A fitted model's guesses for known or invented materials (not calculations).

We ran an ML model of the study of a defect (r²SCAN, against HSE06's band edges, with one trapped carrier's self-interaction removed) on a lithium-for-strontium substitution in SrO3 (No. 41) (remark: further charges may be stable) and found that its defect formation energy E_f (E_F at midgap, most favorable chemical potentials) is -0.21 eV.
When Sb on Sn's site in ZrNiSn (F-43m) (in the growth that favours it most) is calculated with ML-r²SCAN with HSE06 band edges (remark: further charges may be stable), the formation energy for E_F in the middle of the band gap is -0.56 eV.
We ran ML-r²SCAN with HSE06 band edges on a nitrogen monovacancy in Al27As26N (No. 1) (in the growth limit that most favours this defect) (remark: further charges may be stable) and found that its formation energy for E_F in the middle of the band gap is 1.30 eV.
When a scandium monovacancy in ScSbO3 (No. 62) (in the growth limit that most favours this defect) is calculated with ML-r²SCAN with HSE06 band edges (remark: further charges may be stable), the formation energy for E_F in the middle of the band gap is -0.05 eV.